* RuP3 in P-1: ML-DFT (r2SCAN) elastic constant (C66) 142 GPa
* Hf5Zr3Cu2Sn6P4 in P4mm: ML-DFT (r2SCAN) elastic constant (C66) 94 GPa
* tetragonal europium vanadate in I4_1/amd: ML-DFT (r2SCAN) elastic constant (C66) 9 GPa
* K6AlAs4P3 in C2: ML-r2SCAN+rVV10 elastic constant (C66) 9 GPa